Machine-learning estimates, not calculations

hexagonal close-packed Lu (10-11) covered by bcc Cs (100) by surrogate r²SCAN+rVV10 => work of separation 0.59 J/m²
CsCl-type VTc (111) covered by tetragonal FePt (001) by surrogate r²SCAN+rVV10 => work of separation 4.79 J/m²